Q: What does ML-DFT-r2SCAN give for melt-quenched amorphous indium-tellurium-selenium (16 at.% In, 19 at.% Te and 65 at.% Se) (remark: a learned potential made the glass)?
A: The zero-frequency dielectric constant is 20.3.

Q: What does ML-r2SCAN+rVV10 give for cubic Cu3Au(100) on a cubic C(100) substrate, lattice match 3 (remark: this method failed a lab check)?
A: The separation work is 3.74 J m⁻².

Q: What does an ML model of a learned potential give for amorphous As45S55?
A: The mass density (ρ) is 3.08 g/cm^3.

Q: What does ML-r2SCAN+rVV10 give for melt-quenched amorphous Si17.3Zr11.3Ti4.7O66.7 (remark: a learned potential made the glass)?
A: The Young's modulus (Y) is 82 GPa.